# Predictions of a model fitted to DFT for real and hypothetical materials (not calculations)

Formula & Symmetry & System & Theory & Remark & Result \\
\hline
a-Ta₂O₅-ZrO₂-SiO₂ (37 mol% Ta₂O₅ and 9.6 mol% SiO₂, balance ZrO₂) & - & - & ML-r²SCAN & a learned potential made the glass & static dielectric constant 18.6 \\
RuPtF & F-43m & - & ML-r²SCAN & - & phonon-limited resistivity at 300 K 26.6 μΩ cm \\
P6₃mc AlN(11-20) covered by P-3c1 Mg₄Ta₂O₉(0001) & - & - & ML-r²SCAN+rVV10 with HSE06 band edges & - & valence offset (film less substrate) -1.91 eV \\
ordered Ba₀.₅Sr₀.₅WON₂ & P-1 & - & ML-r²SCAN & - & predicted band gap 1.81 eV \\
Al₂PbCl₈(310) & C2/c & - & ML-r²SCAN+rVV10 & - & surface energy 0.14 J/m² \\
amorphous SiO₂/HfO₂ stack with an oxide layer whose cations are 75% tin and 25% tantalum & - & - & ML-r²SCAN & a learned potential made the glass; this method failed a lab check; the HfO2 is largely crystalline & threshold shift -0.092 V \\
Cs₂MoO₄ & Pnma & - & ML-r²SCAN & - & shear modulus 9.3 GPa \\
Zn(0001)/single-layer InSe & - & - & ML-r²SCAN+rVV10 & - & unrelaxed work of separation 0.35 J/m² \\
a-Ta₂O₅-Na₂O-Al₂O₃ (17 mol% Na₂O and 12 mol% Al₂O₃, balance Ta₂O₅) & - & - & ML-r²SCAN+rVV10 & a learned potential made the glass & Young's modulus 83 GPa \\
BTaO₄ & Pbcn & - & ML-evGW0 & - & predicted band gap 5.39 eV \\
Fr3Na3Tl2B6Br30 & P-1 & - & ML-r²SCAN+rVV10 & - & predicted band gap 1.53 eV \\
film of largely disordered La₃Co on a-ZrO₂ & - & - & ML-r²SCAN & a learned potential made the glass; this method failed a lab check & effective work function 3.53 eV \\
C14H12N2NiO2 & P21/c & - & ML-r²SCAN+rVV10 & - & electron effective mass 5.5 electron masses \\
CaZn₃GeS₂O₁₂ & P-3 & - & ML-r²SCAN & - & hole mass 4.9 m_e \\
SmBiO₂Br₂ & P4mm & - & ML-r²SCAN+rVV10 & - & hole mass 1.46 m_e \\
La₃EuMg₂Cu₃Se₉ & P2₁/m & - & ML-r²SCAN & - & shear modulus 31.2 GPa \\
Fr₄RbAu₅ & I4/m & - & ML-HSE06 & - & predicted band gap 1.66 eV \\
PtGa2 on Cd2SeTe(001) & - & - & ML-r²SCAN & - & interface energy 0.72 J/m² \\
Ir(001) bonded to NbB(010) (CrB type) & - & - & ML-r²SCAN+rVV10 & this method failed a lab check & work of separation 5.84 J/m² \\
Ca₂(Se₂O₅)(SeO₃) & P-1 & Na on the Ca site (NaCa), under the most favorable growth conditions for the defect & ML-r²SCAN with HSE06 band edges & further charges may be stable & formation energy with Fermi level in mid gap -0.05 eV \\
TiN(001) bonded to Y₂Si₂O₇(110) (thortveitite type) & - & - & ML-r²SCAN+rVV10 & this method failed a lab check & work of separation 1.09 J/m² \\
NaHoO₂(110) & C2/c & - & ML-r²SCAN & - & surface energy 1.10 J/m² \\
Na2MgSiS4 & Pc & - & ML-GW (G0W0 from r²SCAN) & - & predicted band gap 5.71 eV \\
Rb₂PtC₂ & P-3m1 & - & ML-r²SCAN & - & mean lattice thermal conductivity with one isotope of each element at 300 K by the Boltzmann equation in r2SCAN 7.0 W/(m K) \\
R-3m Ti₈C₅(0001) on R-3m Bi₂Te₂Se(0001) & - & - & ML-r²SCAN+rVV10 with HSE06 band edges & this method failed a lab check & electron barrier -0.82 eV \\
amorphous S86Mo14 oxide & - & - & ML-r²SCAN & a learned potential made the glass & predicted gap with tail states 2.83 eV \\
β-(Al₀.₆₂₅Ga₀.₃₇₅)₂O₃/β-Ga₂O₃ heterojunction grown on β-Ga₂O₃(−201) & - & - & an ML model of a dielectric-dependent hybrid+SOC & this method failed a lab check & hole barrier from the first layer into the second -0.26 eV \\
K₅InSe₄ & Pbca & neutral Se vacancy defect (VSe), selenium-rich environment & ML-r²SCAN & - & formation energy 2.78 eV \\
CoRhPt & I4mm & - & ML-r²SCAN & - & formation energy -0.05 eV per atom \\
MgGeO₃(011) & C222₁ & from the bulk band edges & ML-r²SCAN & - & ionization energy 8.20 eV \\
Ba₅Se₈ & C2/m & Ba vacancy (Vac_Ba) diffusion, ion charge: 2, path: the easiest & ML-r²SCAN+rVV10 on a learned potential's paths & - & migration barrier 0.83 eV \\
Al₀.₀₆₂₅Ga₀.₉₃₇₅As₀.₁₂₅Sb₀.₈₇₅/In₀.₃₁₂₅Al₀.₄₃₇₅Ga₀.₂₅Sb heterojunction grown on AlSb(110) & - & - & ML-HSE06+SOC & this method failed a lab check & hole barrier from the first layer into the second 0.08 eV \\